Formula & Space group & Theory & Electronic contribution to the dielectric constant \\
\hline
SrTa2O4 & Pmmn & ML-r2SCAN and HSE06 & 6.62 \\
NiGeF6 & R-3 & ML-r2SCAN+U and HSE06 & 2.23 \\
CsNiP3O9 & R3, #146 & ML-r2SCAN+U and HSE06 & 2.46 \\
Y2Ag7O2IBr7Cl & I4mm, #107 & ML-r2SCAN & 4.68 \\
FeGeO3 & R-3, #148 & ML-HSE06 & 4.02 \\
Zn2O(CrO4) & C2/m, #12 & ML-HSE06 & 3.78 \\
BaSrNi2O6 & P-6m2, #187 & ML-HSE06 & 5.09 \\
Pr2O2S & P-3m1, #164 & ML-r2SCAN & 4.85 \\